These calculated values have been blurred a little, so none is exact

* wurtzite GaN [P63mc], Fe_Ga-H_i pair: approximate HSE06 +1/0 ionization level above the VBM 1.65 eV
* alpha-Al2O3, Y on the Al site: approximate HSE06 E(+1/0) − E_VBM 0.23 eV
* monoclinic HfO2 [P21/c], Sn_Hf-V_Hf pair: approximate HSE06 (remark: the host may rearrange around Sn_Hf–v_Hf(-2); Sn_Hf–v_Hf(-4) may not be converged; Sn_Hf–v_Hf can rearrange into a lower defect) (-2/-4) level measured from the valence band maximum 1.85 eV
* 4H-SiC, F_C-V_C complex: approximate HSE06 (remark: at or just beyond a band edge in HSE06) energy of the +4/+3 transition above the valence band top 0 eV
* diamond cubic Si, S on Si's site next to interstitial Cl: approximate HSE06 +1/0 ionization level above the VBM 0.89 eV
* InGaZnO4 [P2/m], Zn vacancy paired with a vacant Zn site at nearest-neighbour distance, an ordered alloy: approximate HSE06 (remark: v_Zn–v_Zn(0) can rearrange into a lower defect; v_Zn–v_Zn can rearrange into a lower defect) transition level above valence band (0/-1) 1.28 eV
* bixbyite Y2O3, F_O-F_O complex: approximate HSE06 ε(0/-1) above the valence band maximum 5.15 eV
* HfSiO4 [I41/amd], nearest-neighbour pair of the Al-on-Si substitution and substitutional N on the O site: approximate HSE06 (remark: the host may rearrange around Al_Si–N_O(+2)) transition level for +3/+2 relative to the VBM 2.74 eV
* α-quartz SiO2 [P3221], H at an interstitial site and a single N atom replacing O side by side: approximate HSE06 (remark: N_O–H_i(-2) is lower with its parts further apart) 0/-2 ionization level above the VBM 7.34 eV
* wurtzite AlN [P63mc], Al vacancy with C at a site normally held by N as its nearest neighbour: approximate HSE06 (remark: C_N–v_Al(+2) can rearrange into a lower defect; C_N–v_Al(+2) may not be converged; C_N–v_Al can rearrange into a lower defect) +2/-2 ionization level above the VBM 2.83 eV
* tetragonal SrTiO3 [I4/mcm], 1NN complex of a vacancy left by a missing O atom with the Fe_Ti substitutional defect: approximate HSE06 (remark: sensitive to the host's soft mode; the perfect host can distort, which the reference lacks) transition level above valence band (+1/0) 2.78 eV
* monoclinic ZrO2, complex of a N_O substitution and Sr in place of one Zr atom: approximate HSE06 thermodynamic +3/+2 level above the valence band 1.26 eV
* HfZrO4 [Pc], yttrium on the hafnium site beside tungsten replacing a hafnium atom, an ordered alloy: approximate HSE06 ε(+1/0) above the valence band maximum 3.67 eV
* rock-salt MgO, B_Mg-Li_Mg pair: approximate HSE06 transition level above valence band (+1/0) 0.29 eV
* β-Ga2O3 [C2/m], Be on the Ga site paired with Fe at a Ga site: approximate HSE06 ε(0/-1) above the valence band maximum 1.58 eV